ML-r2SCAN+rVV10 with HSE06 band edges predicts that an Ag vacancy in CaLaAgTe₃ (space group P2₁/m, no. 11) (at the allowed chemical potentials that minimize its formation energy) (remark: further charges may be stable) has a midgap formation energy of 0.44 eV. ML-r2SCAN with HSE06 band edges predicts that H at an interstitial site in BaTe₄O₉ (space group C2/c, no. 15) (at the allowed chemical potentials that minimize its formation energy) (remark: further charges may be stable) has a midgap formation energy of 0.61 eV. ML-r2SCAN with HSE06 band edges gives H at an interstitial site in Pb₄O₂SBr₂ (space group C2/m, no. 12) (at the allowed chemical potentials that minimize its formation energy) (remark: further charges may be stable) a midgap formation energy of 0.58 eV. ML-r2SCAN+rVV10 with HSE06 band edges predicts that an As-for-S substitution in HgS (space group F4̄3m, no. 216) (at the allowed chemical potentials that minimize its formation energy) (remark: further charges may be stable) has a midgap formation energy of 0.93 eV. an ML model of the study of a defect (r2SCAN+rVV10, against HSE06's band edges) gives H at an interstitial site in Cs₃CaSn₂Br₉ (space group Ima2, no. 46) (remark: further charges may be stable) a defect formation energy at mid-gap under the most favorable growth conditions of 1.29 eV. ML-r2SCAN+rVV10 with HSE06 band edges predicts that a S antisite on the Au site in CuAuS₂ (space group C2/m, no. 12) (at the allowed chemical potentials that minimize its formation energy) (remark: further charges may be stable) has a midgap formation energy of 1.17 eV. ML-r2SCAN with HSE06 band edges gives a vanadium vacancy in VO₂ (space group P2₁/c, no. 14) (at the allowed chemical potentials that minimize its formation energy) (remark: further charges may be stable) a midgap formation energy of 2.64 eV. ML-r2SCAN+rVV10 with HSE06 band edges gives an Au-for-Se substitution in ordered CdSe₀.₇₅S₀.₂₅ (space group Pmn2₁, no. 31) (at the allowed chemical potentials that minimize its formation energy) (remark: further charges may be stable) a midgap formation energy of 1.60 eV.